Output of a DFT surrogate for materials that may not exist

ML-HSE06 run on AgBiSO2F6 (space group No. 14) finished: electronic part of the relative permittivity (εel) = 2.48